## TiMnAs<sub>2</sub> in Pmc2<sub>1</sub>, orthorhombic
ML-r2SCAN results
estimated energy band gap: 0.00 eV

## KTlS3 in P21/c
ML-r²SCAN+rVV10 results
estimated energy band gap: 1.56 eV

## MgCu<sub>5</sub>Ni<sub>21</sub>Au<sub>7</sub> in I4<sub>1</sub>/amd, tetragonal
ML-r2SCAN results
estimated energy band gap: 0.00 eV

## Ti<sub>5</sub>BeGe<sub>5</sub>Sb<sub>3</sub> in P-4m2, tetragonal
ML-r2SCAN results
estimated energy band gap: 0.00 eV